Surrogate-model predictions

tetragonal Ta2Si(112) on top of cubic Ca(111) by surrogate r2SCAN+rVV10 → work of separation 2.2 J/m²
I4/mcm Co2B(101) on I4/m Ga2Te5(101) by surrogate r2SCAN+rVV10 (remark: this method failed a lab check: work of separation) → work of separation 2.1 J/m²
rock-salt NdS(100) on top of cubic ZnS(100) by surrogate r2SCAN+rVV10 (remark: this method failed a lab check: work of separation) → work of separation 1 J/m²
cubic AlP(110) on top of cubic SnTe(110) by surrogate r2SCAN+rVV10 → work of separation 0.5 J/m²
R-3m Ba3As2O8(0001) on Fm-3m Ba2MgWO6(111) by surrogate r2SCAN+rVV10 → work of separation 1.6 J/m²
hexagonal WN(10-10) on top of foordite SnNb2O6(100) by surrogate r2SCAN+rVV10 (remark: this method failed a lab check: work of separation) → work of separation 0.3 J/m²
R-3m UO2F2(0001) on C2/c Nb2O5(100) by surrogate r2SCAN+rVV10 → work of separation 0.3 J/m²
cubic Ir(100) on top of tetragonal Sr2TiO4(001) by surrogate r2SCAN+rVV10 (remark: this method failed a lab check: work of separation) → work of separation 1.3 J/m²
Cmcm YGe(001) on Pm-3m TiIr3(100) by surrogate r2SCAN+rVV10 → work of separation 3.8 J/m²
CsCl-type YbPd(111) on top of body-centered tetragonal In(101) by surrogate r2SCAN+rVV10 → work of separation 2.4 J/m²
hexagonal SrPd5(10-10) on top of hexagonal PbI2(0001) [4H polytype] by surrogate r2SCAN+rVV10 (remark: this method failed a lab check: work of separation) → work of separation 0.8 J/m²
bcc Nb(110) on top of CsCl-type TbZn(100) by surrogate r2SCAN+rVV10 → work of separation 3.3 J/m²
SnSe(100) [Pnma] on top of hexagonal PrBr3(10-10) by surrogate r2SCAN+rVV10 → work of separation 0.3 J/m²
P6422 TaSi2(10-10) on I41/amd YSi2(001) by surrogate r2SCAN+rVV10 → work of separation 2.8 J/m²
cubic CoAl(110) on top of orthorhombic Ru5Si3(100) by surrogate r2SCAN+rVV10 → work of separation 4.2 J/m²
tetragonal AlInAs2(112) [zincblende (110)] on top of tetragonal Cu2ZnSiTe4(110) by surrogate r2SCAN+rVV10 → work of separation 0.8 J/m²